Estimates, from a fitted model

For each compound: ML-estimated formation energy [eV/atom]; ML-estimated mean atomic volume [Å³/atom]
PbI4: -0.32 44.2
Co2O3: -1.27 8.95
La3Tl2Br11: -1.96 32.9
In2Se2S: -0.66 27.3
KInO2: -1.87 14.34
HFe: -0.01 6.89
YSb2: -0.86 27.0
tetragonal Ho3Sb4 (P4/mnc): -1.02 27.1
EuOF: -3.81 13.79
GdTaSe4: -1.34 24.5
Eu6GePbO12: -3.02 14.75
cubic ZrCdF6 (Fm-3m): -3.42 18.12
Cu2H4S3C4N6O4: -0.14 13.04
SmAl3Ni3As2O14: -2.38 10.64
Pr0.85Ce0.15Br3: -2.26 30.6
cubic ZrFe (Pm-3m): -0.18 16.26